According to ML-r²SCAN, SrCa2Pd6NiSi2 (R-3m) has a density of states at the Fermi level with spin-orbit coupling of 0.41 per eV per atom.
According to ML-r2SCAN shifted to the HSE06 gap, AgGaTe2 (silver gallium telluride) (P42/nmc) has a real part of the refractive index at 589 nm with the electric field perpendicular to c of 3.5.